Predictions of a model fitted to DFT for real and hypothetical materials (not simulated directly).

| Crystal | Symmetry | Case | Method | Remark | Result |
|---|---|---|---|---|---|
| ClO4ScY2 | P4/mmm, No. 123 | substitutional zinc on the scandium site | ML-r2SCAN with HSE06 band edges | further charges may be stable | (−1/0) charge transition level above the VBM 1.19 eV |
| SnWO4 | Cmc21 | - | ML-r2SCANh | - | optical dielectric constant 5.60 |
| Tl3VO4 (thallium(I) orthovanadate) | P63, No. 173 | neutral vanadium vacancy defect, under vanadium-rich conditions | ML-r²SCAN | - | E_form 10.86 eV |
| Nb2CS2/1L BiOBr junction | - | - | ML-r2SCAN+rVV10 | - | unrelaxed work of adhesion 0.25 J m⁻² |